Surrogate-model predictions

[ML-predicted HSE06] monoclinic hafnia, W substituting for Hf neighboring a vanadium interstitial: binding energy (positive if they attract) (W_Hf(-1) + vanadium_i(0) → W_Hf–vanadium_i(-1)) = 1.18 eV
[surrogate HSE06] monoclinic ZrO2, Ni_Zr-Ti_Zr complex: energy released by the reaction Ni_Zr(-1) + Ti_Zr(0) → Ni_Zr–Ti_Zr(-1) = 0.21 eV
[ML-estimated HSE06] rutile GeO2, H_i defect directly beside one Be atom in an interstitial position: equilibrium binding energy at the valence band's top = -0.56 eV
[estimated r2SCAN] SiC, -2 state of vacancy-assisted Cd on Si sites (with V_Si), 4H: migration enthalpy = 3.53 eV
[ML-estimated HSE06] cuprite Cu2O, complex of Ga at a Cu site and Zr in place of one Cu atom: E_B (neutral) = -0.07 eV
[ML-HSE06] HfZrO4 (space group Pc), K interstitial and C substituting for O side by side, an ordered alloy (remark: shallow levels aren't counted): +1/-1 level relative to the VBM = 2.95 eV
[ML-HSE06] alpha-Al2O3 (space group R-3c), vacant Al site as a nearest neighbour of a single W atom replacing Al (remark: shallow levels aren't counted): -2/-3 ionization level above the VBM = 6.51 eV
[estimated r2SCAN] AlN (space group P63mc), Te hopping via vacancies, wurtzite, on N's site, paired with a vacancy of N, charge +2: migration energy = 4.83 eV
[estimated r2SCAN] Rh (space group Fm-3m), vacancy-mediated As diffusion, fcc, on Rh's site, paired with a vacancy of Rh: kinetic barrier to long-range diffusion = 1.42 eV
[surrogate HSE06] diamond-cubic Ge (space group Fd-3m), C on Ge's site next to Se on Ge's site: binding energy for C_Ge(0) + Se_Ge(+2) → C_Ge–Se_Ge(+2) = -0.25 eV
[ML-HSE06] wurtzite GaN, complex of a single Ge atom replacing Ga and a single Si atom replacing N at nearest-neighbour separation: binding energy (positive if they attract) (between neutral defects) = 2.78 eV
[ML-estimated HSE06] Si-I, single Ni interstitial with the Li_i defect as its nearest neighbour: binding energy at E_F = the conduction band's bottom = 0.08 eV